Estimates for ideal, clean interfaces

Ca3AsN(100) (Pnma) on a ZrGeTe4(010) (Cmc21) substrate was studied in ML-r2SCAN+rVV10, where its W_sep equals 0.7 J/m^2.
Within ML-r2SCAN+rVV10, SnS2(0001) (P-3m1) on a Sr2ZnN2(001) (I4/mmm) substrate is found to have a W_sep of 0.71 J/m^2.
Within ML-r2SCAN+rVV10, As2S3(010) (P21/c) on a Ge2ON2(100) (Cmc21) substrate is found to have a W_sep of 1 J/m^2.
ZnSnF6(01-12) (R-3) on a CaSb2O6(10-12) (P-31m) substrate was studied in ML-r2SCAN+rVV10, where its W_sep equals 1.1 J/m^2.
Ta2C(10-10) (P-3m1) on a VNi3(112) (I4/mmm) substrate was studied in ML-r2SCAN+rVV10, where its W_sep equals 5.51 J/m^2.
Within ML-r2SCAN+rVV10, P6/mmm ThNi2(0001) on P63/mmc Ti2InN(0001) is found to have a W_sep of 4.86 J/m^2.
Ti5Si4(101) (P41212) on a CaO(100) (Fm-3m) substrate was studied in ML-r2SCAN+rVV10 (remark: this method failed a lab check: work of separation), where its W_sep equals 0.9 J/m^2.
Im-3m W(111) on Fm-3m CaF2(110) was studied in ML-r2SCAN+rVV10 (remark: this method failed a lab check: work of separation), where its W_sep equals 1.19 J/m^2.